## BiAsO$_4$ (space group P2$_1$/m)
ML-r2SCAN meta-GGA results
clamped-ion permittivity ε$_∞$ computed with the r2SCAN functional: 4.2

## Y$_3$GaS$_6$ (space group Cmc2$_1$)
ML-DD-r2SCANH with spin-orbit coupling results
predicted VBM–CBM gap: 3.5 eV

## KBiTe$_2$ (space group R$\bar{3}$m), (10$\bar{1}$4) surface, from the bulk band edges
ML-HSE06 hybrid DFT results
ionization potential: 5.0 eV

## V3Fe12SnN12O4 (space group Pnma)
ML-r2SCAN meta-GGA results
bulk elastic modulus: 132 GPa

## 1L-PtS$_2$ in contact with Bi(0001)
ML-r2SCAN+rVV10 with HSE06 band edges results
remark: this method failed a lab check
n-type barrier height: 0.5 eV

## Cd$_2$GeP$_4$ (space group Pnma), C incorporated on the P sublattice
ML-HSE06 hybrid DFT results
remark: further charges may be stable
(0/+1) thermodynamic transition level above the valence band edge: 0.0 eV

## 81SiO$_2$–19TiO$_2$ glass (mol%)
ML-r2SCAN meta-GGA results
remark: a learned potential made the glass
predicted electronic band gap taking tail states into account: 3.8 eV

## beta-Sb$_2$O$_3$
ML-HSE06 hybrid DFT results
electronic contribution to the dielectric constant: 4.7

## Cr$_5$Rh$_6$Pd (space group Immm), pair of Cr_Rh and Rh_Cr antisite defects, charge: 0
ML-r2SCAN meta-GGA results
close anti-site pair energy: 0.4 eV

## Fm$\bar{3}$m ScSe(100) contact to Fm$\bar{3}$m SrS(100)
ML-r2SCAN+rVV10 with HSE06 band edges results
remark: this method failed a lab check
n-type barrier height: 0.4 eV

## Au3Ta on amorphous HfO2 with 4.5 O/nm² between them
ML-r2SCAN meta-GGA results
remark: a learned potential made the glass; this method failed a lab check
eWF: 5.0 eV

## PdCdSe$_6$ (space group R$\bar{3}$)
ML-r2SCAN meta-GGA results
ΔH$_f$: -0.2 eV per atom

## MgSb$_2$Se$_4$ (space group Pbam), (041) surface
ML-r2SCAN+rVV10 results
surface energy σ: 0.3 J/m2

## 1L-PtTe$_2$ in contact with VS$_2$
ML-r2SCAN+rVV10 results
unrelaxed W$_{sep}$: 0.3 J/m2

## Cd$_4$CuS$_5$ (space group R3m), pair of Cd_Cu and Cu_Cd antisite defects, charge: 0
ML-r2SCAN meta-GGA results
close anti-site pair energy: -0.2 eV

## SrZnO2 (space group Pna21), (100) surface, from the bulk band edges
ML-r2SCAN meta-GGA results
ionization potential: 4.3 eV

## Y$_5$V$_2$Zn (space group I4/mcm)
ML-r2SCAN meta-GGA results
ω$_p$: 1.6 eV

## Al$_3$Zn$_8$Ni$_2$PdRh$_2$ (space group I4mm)
ML-r2SCAN meta-GGA results
G: 56 GPa

## PbCa$_2$RuO$_5$ (space group Immm)
ML-r2SCAN meta-GGA results
G: 65 GPa

## junction between BaHf$_{0.75}$Ge$_{0.25}$O$_3$ and LaAl$_{0.5}$Y$_{0.5}$O$_3$ on a (001) PrScO$_3$ substrate
an ML model of a dielectric-dependent hybrid + SOC results
remark: this method failed a lab check
conduction band discontinuity ΔE$_c$ (positive if higher in the second layer): 1.1 eV

## ordered Na$_{0.5}$Li$_{0.5}$AcH$_2$N$_2$ (space group P1)
ML-r2SCAN+rVV10 results
G: 29 GPa

## two-layer HfS$_2$ slab
ML-r2SCAN+rVV10 results
remark: this method failed a lab check
reversible work of separation per unit interface area: 0.27 J/m2

## monolayer SnO on graphite
ML-r2SCAN+rVV10 with HSE06 band edges results
remark: this method failed a lab check
n-type barrier height: 2.4 eV

## LaSc$_2$O$_4$ (space group Fd$\bar{3}$m), (111) surface
ML-r2SCAN meta-GGA results
work function: 3.0 eV

## LiCuNi (space group Pnma)
ML-GGA-PBEsol results
bulk elastic modulus: 104 GPa

## P213 CoSi(100) on R-3 MnTiO3(01-12)
ML-r2SCAN+rVV10 with HSE06 band edges results
remark: this method failed a lab check
n-type barrier height: 1.3 eV

## Mg$_2$HfSnN$_4$ (space group Cc)
ML-HSE06 hybrid DFT results
predicted VBM–CBM gap: 2.9 eV

## Bi$_2$O$_2$(SeO$_3$) (space group Aem2), N incorporated on the O sublattice, at the allowed chemical potentials that minimize its formation energy
ML-r2SCAN+rVV10 with HSE06 band edges results
remark: further charges may be stable
formation energy for E$_F$ in the middle of the band gap: 3.0 eV

## amorphous Si59Ta32Al9 oxide
an ML model of a learned potential results
mass density ρ$_m$: 3.7 g/cm³

## amorphous HfSiO$_4$ covered by Au$_3$Y
ML-r2SCAN meta-GGA results
remark: a learned potential made the glass; this method failed a lab check
eWF: 4.1 eV

## La$_2$Zr$_2$O$_7$ (space group C2/m), N incorporated on the O sublattice
ML-HSE06 hybrid DFT results
remark: further charges may be stable
(-1/0) thermodynamic transition level above the valence band edge: 2.1 eV

## La$_8$Sb$_3$Te$_2$As$_2$ (space group I4mm)
ML-r2SCAN+rVV10 results
ΔH$_f$: -1.6 eV per atom